Estimates, from a fitted model

# ML-estimated band gap energy [eV]; ML-estimated thermal conductivity [W/m·K]; ML-estimated mean atomic volume [Å³]; ML-estimated enthalpy of formation [eV/atom]
PbS2 is 1.08 1.46 23.6 -0.36
Rb2AgLuCl6 is 5.14 0.59 28.9 -2.1
KTbV₂O₆ is 1.10 2.36 11.72 -2.9
Ca6Ga2SnSe11 is 2.20 0.81 25.8 -1.5
Ga₂Se₀.₃₁Te₂.₆₉ is 1.15 1.67 30.4 -0.56
HfV2Ag2S8 [R-3] is 0.72 0.70 19.46 -0.9
BaTl₂GeTe₄ is 0.87 0.428 34.1 -0.67
EuLa0.05Pr1.95Se4 is 1.41 0.99 26.7 -2.2